Estimated by a model fitted to DFT

orthorhombic perovskite NaMgF$_{3}$(001) on perovskite CaSnO$_{3}$(001)
functional: ML-estimated r²SCAN+rVV10
work of separation W$_{sep}$: 2.19 J m-2

P63/mmc Zn(0001) on P6222 NbSi2(10-11)
functional: ML-estimated r²SCAN+rVV10
work of separation W$_{sep}$: 2.21 J m-2

I4/mmm Sr2TiO4(001) on P4mm PbTiO3(210)
functional: ML-estimated r²SCAN+rVV10
work of separation W$_{sep}$: 1.62 J m-2

orthorhombic BiTi$_{8}$O$_{7}$(010) on bcc K(100)
functional: ML-estimated r²SCAN+rVV10
work of separation W$_{sep}$: 0.94 J m-2